Estimated by a model fitted to DFT

surrogate HSE run on h-BN (P63/mmc), In on B's site next to interstitial O (remark: shallow levels aren't counted) finished: (-/0) defect level above the top of the valence band = 2.88 eV
ML-predicted HSE run on wurtzite AlN (P63mc), Y on Al's site next to interstitial Fe (remark: shallow levels aren't counted) finished: (2+/3+) defect level below the bottom of the conduction band = 5.31 eV